ML-r²SCAN gives orthorhombic NbWMo4 [Cmmm] a ħω_p of 7.23 eV.
ML-r²SCAN gives orthorhombic La3Al2Si6IrPd22 [Pnma] a ħω_p of 2.35 eV.
ML-r²SCAN gives tetragonal Ir3Ni4 [I4/mmm] a ħω_p of 5.53 eV.
ML-r²SCAN gives Zr4CGa2O [P-3m1] a ħω_p of 3.42 eV.
ML-r²SCAN predicts that TiMn15Ni16 [Fm-3m] has a ħω_p of 4.57 eV.
ML-r²SCAN gives Y6SiGe [P-6m2] a ħω_p of 2.06 eV.
ML-r²SCAN gives tetragonal SrAu6Ge2 [P4/mmm] a ħω_p of 5.23 eV.
ML-r²SCAN+U predicts that CsBaCuIr3O12 [P-3m1] has a ħω_p of 1.22 eV.